Task: estimate the ML-r2SCAN+D4 result for K2Sr3Br8 in C2.
Answer: D_calc 3.25 g/cm³

Q: What does ML-r2SCAN+rVV10 give for PS6SrV3 in C2/m, monoclinic (for T = 300 K)?
A: The lattice thermal conductivity κl in the c direction is 1.44 W/m·K.

Q: What does ML-DFT (r2SCAN) give for CaSr2 in P-3m1, trigonal?
A: The solar-weighted absorptance of an optically thick sample is 30.7 %.

Q: What does ML-r2SCAN+rVV10 shifted to the HSE06 gap give for H2N5RbTh in Pnma, orthorhombic?
A: The Abbe number Vd is 24.1.